* LaCo2Ge2 [No. 139], neutral V(Co) defect, Co-rich limit: ML-r2SCAN meta-GGA unrelaxed defect formation energy 0.93 eV
* LiCl7 [No. 2]: ML-HSE06 hybrid DFT estimated direct band gap with SOC 3.23 eV
* tetragonal AgLaOS(001) covered by cubic TaC(100), coincidence cell 2: ML-r²SCAN+rVV10 with HSE06 band edges (remark: this method failed a lab check) p-type Schottky barrier 1.12 eV
* Mg2Bi8S7O7 [No. 36]: ML-r²SCAN+rVV10 effective electron mass in the c direction 1.19 m_0
* Ca2Pd6BSb [No. 160]: ML-r2SCAN meta-GGA C33 159 GPa
* Ti6BP3 [No. 11]: ML-r2SCAN meta-GGA resistivity–mean free path product along the worst axis 41.9 ×10⁻¹⁶ Ω m²
* AcMn2GeN [No. 63]: ML-r2SCAN meta-GGA density of states at the Fermi level 0.206 per eV per atom
* Cu2US3 [No. 143]: ML-r²SCAN+U shifted to the HSE06 gap optical birefringence (λ → ∞) 0.214
* TiPt3Sb5 [No. 12]: ML-r²SCAN+rVV10 density of states at the Fermi level 0.305 per eV per atom
* Li2PtI6 [R-3]: ML-r²SCAN+rVV10 effective electron mass in the c direction 2.20 m_0
* La5Ti2Al6CoAu [No. 187]: ML-r2SCAN meta-GGA average sound velocity 2.72 km/s
* K2SeO2S2 [P21/c], at 300 K: ML-r²SCAN+rVV10 phonon thermal conductivity for a grain size of 100 nm 0.67 W/m·K